crystal  space group  method  surface energy σ [J/m^2]
(011)-oriented La2Pt8Ge surface  Amm2, no. 38  ML-r²SCAN  1.49